Surrogate-model predictions for materials that may not exist

We ran ML-r²SCAN+U shifted to the HSE06 gap on 4H-BaSrMn₂O₆ and found that its onset of direct absorption at 10 per μm is 3.79 eV.
When HfSe6(P2Se6) (space group P63cm) is calculated with ML-r²SCAN+rVV10 shifted to the HSE06 gap, the onset of direct absorption at 10 per μm is 2.51 eV.
We ran ML-r²SCAN shifted to the HSE06 gap on the aluminum chromium sulfide Al₆Cr₄S₁₅ (space group Cm, No. 8) and found that its onset of direct absorption at 10 per μm is 2.58 eV.
When HoMgV₅WO₁₈ (space group P6₃, No. 173) is calculated with ML-r²SCAN shifted to the HSE06 gap, the onset of direct absorption at 10 per μm is 4.59 eV.
When Cs3Cu5O4 (space group C2/m) is calculated with ML-r²SCAN shifted to the HSE06 gap, the onset of direct absorption at 10 per μm is 3.47 eV.
When CuNa4Pu3O12 (space group C2/m) is calculated with ML-r²SCAN shifted to the HSE06 gap, the onset of direct absorption at 10 per μm is 2.09 eV.
We ran ML-r²SCAN shifted to the HSE06 gap on the magnesium manganese hafnium nitride Mg₂MnHfN₄ (space group P2/m, No. 10) and found that its onset of direct absorption at 10 per μm is 2.33 eV.
We ran ML-r²SCAN shifted to the HSE06 gap on K₁₆Hf₈Te₇MoO₄₈ (space group Fm3̄m, No. 225) and found that its onset of direct absorption at 10 per μm is 4.56 eV.
When C₃₂H₂₈F₆Ba₈O₄Zn (space group P1̄, No. 2) is calculated with ML-r²SCAN+rVV10 shifted to the HSE06 gap, the onset of direct absorption at 10 per μm is 4.83 eV.
When the lithium plutonium bromide Li₂PuBr₆ (space group P3̄1m, No. 162) is calculated with ML-r²SCAN+rVV10 shifted to the HSE06 gap, the onset of direct absorption at 10 per μm is 2.80 eV.
When the thallium copper rhenium oxide Tl₂Cu₄Re₂O₁₅ (space group Pnnm, No. 58) is calculated with ML-r²SCAN+U shifted to the HSE06 gap, the onset of direct absorption at 10 per μm is 2.30 eV.
We ran ML-r²SCAN shifted to the HSE06 gap on Sc2W3S12 (space group Pbcn) and found that its onset of direct absorption at 10 per μm is 2.66 eV.
We ran ML-r²SCAN+U shifted to the HSE06 gap on Tl₃OF₆ (space group P1, No. 1) and found that its onset of direct absorption at 10 per μm is 2.80 eV.
We ran ML-r²SCAN+rVV10 shifted to the HSE06 gap on the lithium neptunium chloride LiNpCl₆ (space group C2/m, No. 12) and found that its onset of direct absorption at 10 per μm is 3.49 eV.
We ran ML-r²SCAN+rVV10 shifted to the HSE06 gap on the sodium lithium silver iodide Na₃Li₉Ag₄I₁₆ (space group Pba2, No. 32) and found that its onset of direct absorption at 10 per μm is 4.95 eV.
When the rubidium rhenium oxide Rb₃ReO₅ (space group P2/c, No. 13) is calculated with ML-r²SCAN shifted to the HSE06 gap, the onset of direct absorption at 10 per μm is 4.49 eV.
When eulytite-type Bi₄Ge₃O₁₂ is calculated with ML-r²SCAN shifted to the HSE06 gap + SOC, the onset of direct absorption at 10 per μm is 4.68 eV.
When Rb2NaCuI8 (space group P2/m) is calculated with ML-r²SCAN+rVV10 shifted to the HSE06 gap, the onset of direct absorption at 10 per μm is 1.29 eV.
We ran ML-r²SCAN shifted to the HSE06 gap on Li₃Ag₃Sb₂S₈ (space group P1, No. 1) and found that its onset of direct absorption at 10 per μm is 2.75 eV.
We ran ML-r²SCAN shifted to the HSE06 gap on Rb₂In₃SbRhN (space group P2₁/c, No. 14) and found that its onset of direct absorption at 10 per μm is 1.43 eV.
When the magnesium cadmium hafnium phosphide MgCdHf₂P₄ (space group I4̄, No. 82) is calculated with ML-r²SCAN+rVV10 shifted to the HSE06 gap, the onset of direct absorption at 10 per μm is 2.44 eV.
We ran ML-r²SCAN+rVV10 shifted to the HSE06 gap on the thallium strontium lead chloride Tl₂SrPbCl₆ (space group P4mm, No. 99) and found that its onset of direct absorption at 10 per μm is 4.78 eV.
We ran ML-r²SCAN+U shifted to the HSE06 gap on Y₆OF₁₁ (space group P1, No. 1) and found that its onset of direct absorption at 10 per μm is 2.05 eV.
We ran ML-r²SCAN+rVV10 shifted to the HSE06 gap on Cs₂NbSI₅ (space group P1̄, No. 2) and found that its onset of direct absorption at 10 per μm is 2.09 eV.
When ScOF (space group Pca2₁, No. 29) is calculated with ML-r²SCAN+rVV10 shifted to the HSE06 gap, the onset of direct absorption at 10 per μm is 6.64 eV.
When the rubidium silver manganese telluride RbAgMnTe₂ (space group I4̄m2, No. 119) is calculated with ML-r²SCAN+rVV10 shifted to the HSE06 gap, the onset of direct absorption at 10 per μm is 2.87 eV.
We ran ML-r²SCAN shifted to the HSE06 gap on the cobalt bismuth sulfide CoBiS₃ (space group Pnma, No. 62) and found that its onset of direct absorption at 10 per μm is 1.67 eV.
We ran ML-r²SCAN shifted to the HSE06 gap on GeTa₂O₇ (space group C2, No. 5) and found that its onset of direct absorption at 10 per μm is 5.54 eV.
We ran ML-r²SCAN shifted to the HSE06 gap on CaGeSnO₅ (space group C2/c, No. 15) and found that its onset of direct absorption at 10 per μm is 5.80 eV.
We ran ML-r²SCAN+U shifted to the HSE06 gap on the copper manganese tantalum oxide Cu₃Mn₂Ta₂O₁₂ (space group Pn3̄, No. 201) and found that its onset of direct absorption at 10 per μm is 2.91 eV.
We ran ML-r²SCAN+U shifted to the HSE06 gap on K₂BaNi(NO₂)₆ (space group Fm3̄, No. 202) and found that its onset of direct absorption at 10 per μm is 4.72 eV.
When C₉H₁₂NbN₄O₄ (space group R3, No. 146) is calculated with ML-r²SCAN+rVV10 shifted to the HSE06 gap, the onset of direct absorption at 10 per μm is 3.84 eV.